Estimates, from a fitted model

For each compound: ML-estimated lattice parameter a [Å]; ML-estimated modulus of rigidity [gigapascals]
Zr6BF12 (R-3): 9.9 35
Mn0.84Co0.16NiGe (P6_3/mmc, No. 194): 4.37 61
Al2H12S12Sr3 (Ia-3d, No. 230): 11.3 13
C6FeK2MnN6 (Fm-3m, No. 225): 9.8 19
Ta0.08Ti2.92AlC2 (P6_3/mmc, No. 194): 3.06 130
Ca3Ni4Sn4 (I-43m): 7.8 34
PPd5Sn (P4/mmm, No. 123): 4.04 46
Ge3NdTi (P6_3/mmc, No. 194): 6.5 65